Formula; Space group; Theory; Localized surface plasmon resonance quality factor −ε1/ε2 at 633 nm
ordered Hf0.5Zr0.5AlGaCu3; P63/mmc, no. 194; ML-r2SCAN meta-GGA; 0.0
Ca4RuAl; C2/c; ML-r2SCAN meta-GGA; 0.4
Y2Mg; P4/mmm, no. 123; ML-r2SCAN meta-GGA; 0.1
Y3Au2Ge4; C2/m, no. 12; ML-r2SCAN meta-GGA; 0.0